Estimates, from a fitted model

# ML-estimated modulus of rigidity [GPa]; ML-estimated Debye temperature Θ_D [K]; ML-estimated heat conductivity [W/(cm K)]; ML-estimated linear thermal expansion coefficient [10⁻⁶/K]
Nb0.95Mo0.05O2 = 89 558 0.0291 5.1
Ti6NSiC4 = 159 805 0.258 9.1
Ni2C = 72 448 0.265 11.7
SbN2 = 51 338 0.130 12.0
Mo4Er2Al3B3 = 99 452 0.237 7.9
Cu2MnC = 55 340 0.170 13.0
MnCu2Ge = 31.6 261 0.235 18.8
NbTiMo = 55 341 0.283 7.5
TlSbI3F7 = 7.2 135 0.0072 28.0
Si8Ni7As = 78 489 0.211 11.8
BaCaGe = 18.7 222 0.0107 16.6
In2SrGa2O7 = 46.2 391 0.0407 7.8
Nb1.45Cr1.55 = 68 401 0.58 7.5
Te3Pt = 29.2 202 0.119 13.1
Mo4.9W0.1SiB2 = 151 513 0.242 7.4
Mo0.768Ru0.032B1.88C0.12 = 192 796 0.416 6.4
Ir5Si3 (I4/mcm) = 105 307 0.133 9.3
Fe2PtO4 = 64 427 0.074 7.7
EuGa3Pt2 = 47.3 245 0.182 12.2
lithium scandium tetrafluoride = 37.1 493 0.053 10.5
CeMn2Sb4O10 = 31.6 301 0.0167 9.9
Si2P2O = 32.5 448 0.112 6.0
Cu6In5 = 35.1 256 0.65 18.7
Cu4Ga3TlSe8 = 26.0 239 0.0201 9.4